Neural-network predictions for materials that may not exist (not calculations):

[ML-r2SCAN+U] TiVO4 (Pc, No. 7), (010) slab: valence band maximum below the vacuum level = 5.9 eV